Machine-learning estimates, not calculations

tetragonal SrTiO3 [I4/mcm], I on O's site next to interstitial F by ML-predicted DFT-HSE06 → binding energy (positive if they attract) (I_O(+1) + F_i(-1) → I_O–F_i(0)) 0.35 eV
monoclinic zirconium oxide, K–Fe defect pair (Kᵢ–Feᵢ) by surrogate DFT-HSE06 (remark: shallow levels aren't counted) → transition level above valence band (+1/-1) 4.85 eV
theta-Al2O3 [C2/m], Se on O's site next to interstitial Al by ML-estimated DFT-HSE06 (remark: shallow levels aren't counted) → transition level above valence band (+3/+1) 4.53 eV
wurtzite beryllia, N–I defect pair (N_O–I_O) by ML-estimated DFT-HSE06 → binding energy (positive if they attract) (between neutral defects) 6.35 eV
GaN (gallium(III) nitride), Cr–Re defect pair (Crᵢ–Re_Ga) by ML-estimated DFT-HSE06 (remark: shallow levels aren't counted) → transition level above valence band (+4/+3) 0.47 eV
HfZrO₄ (hafnium zirconate) [Pc], vacancy–Na defect pair (V_O–Na_Hf), compositionally ordered alloy by ML-predicted DFT-HSE06 → binding energy (positive if they attract) (between neutral defects) 6.55 eV
SnO [P4/nmm], Pd migration by the interstitial mechanism, tetragonal, charge 0 by ML-DFT-r2SCAN → migration barrier 0.71 eV
β-gallia [C2/m], Ge–As defect pair (Ge_Ga–As_O) by estimated DFT-HSE06 (remark: shallow levels aren't counted) → transition level below conduction band (+2/+1) 2.28 eV
C-type yttrium(III) oxide, In–Ca defect pair (In_Y–Ca_Y) by ML-predicted DFT-HSE06 → binding energy (positive if they attract) (Ca_Y(0) + In_Y(0) → Ca_Y–In_Y(0)) 0.27 eV
bixbyite indium sesquioxide, O–Be defect pair (Oᵢ–Be_In) by ML-estimated DFT-HSE06 → binding energy (positive if they attract) (Be_In(0) + O_i(0) → Be_In–O_i(0)) 1.43 eV
monoclinic HfO2 [P21/c], Se on O's site next to Ta on Hf's site by ML-estimated DFT-HSE06 (remark: shallow levels aren't counted) → transition level above valence band (0/-1) 4.88 eV
cubic boron nitride, O–Fe defect pair (Oᵢ–Fe_B) by surrogate DFT-HSE06 (remark: shallow levels aren't counted) → transition level above valence band (-2/-3) 5.44 eV
Si (elemental silicon), Co–Co defect pair (Coᵢ–Coᵢ) by surrogate DFT-HSE06 (remark: shallow levels aren't counted) → transition level below conduction band (+2/+1) 0.5 eV
alpha-quartz silicon dioxide, Hf–Ca defect pair (Hf_Si–Ca_Si) by ML-estimated DFT-HSE06 (remark: shallow levels aren't counted) → transition level above valence band (+2/+1) 0.13 eV
zinc-blende SiGe [F4̄3m], F–Cu defect pair (Fᵢ–Cu_Ge), compositionally ordered alloy by surrogate DFT-HSE06 → binding energy (positive if they attract) (Fermi level at mid-gap) 0.76 eV
4H-carborundum [P6₃mc], S–As defect pair (S_C–As_Si) by surrogate DFT-HSE06 → binding energy (positive if they attract) (As_Si(+1) + S_C(+1) → As_Si–S_C(+2)) -0.21 eV
rutile SnO2 [P42/mnm], Te on O's site next to interstitial Be by ML-predicted DFT-HSE06 → binding energy (positive if they attract) (between neutral defects) 0.3 eV
rutile TiO2 [P42/mnm], Ga on Ti's site next to Se on O's site by ML-DFT-HSE06 → binding energy (positive if they attract) (Ga_Ti(-1) + Se_O(+2) → Ga_Ti–Se_O(+1)) 0.49 eV
molybdenite (molybdenum(IV) sulfide) [P6₃/mmc], Nb–Ga defect pair (Nb_Mo–Ga_S) by ML-estimated DFT-HSE06 → binding energy (positive if they attract) (Ga_S(+1) + Nb_Mo(-1) → Ga_S–Nb_Mo(0)) 0.55 eV
NiSi [Pnma], Br migration by the vacancy mechanism, orthorhombic, on Si's site, paired with a vacancy of Si by ML-predicted DFT-r2SCAN → migration barrier 1.66 eV
zinc-blende CdTe [F-43m], Br on Te's site next to Ga on Cd's site by ML-estimated DFT-HSE06 → binding energy (positive if they attract) (Br_Te(+1) + Ga_Cd(+1) + 2 e⁻ → Br_Te–Ga_Cd(0)) -0.04 eV
AlN (aluminium nitride), diffusion of N-site Te via N vacancies, net charge +4 by estimated DFT-HSE06 → migration barrier 3.54 eV
MgO [Fm-3m], Ca on Mg's site next to Lu on Mg's site by surrogate DFT-HSE06 → binding energy (positive if they attract) (between neutral defects) 0.09 eV
bixbyite scandium(III) oxide, Be interstitial migration, doubly positive by surrogate DFT-r2SCAN → migration barrier 1.55 eV